Machine-learning estimates, not calculations

Formula, Case, Method, Remark, Transition level (2+/0) above E_v [eV]
α-gallium nitride, P at the Ga position adjacent to Y at the Ga position (P_Ga–Y_Ga), surrogate HSE06, shallow levels aren't counted, 2.89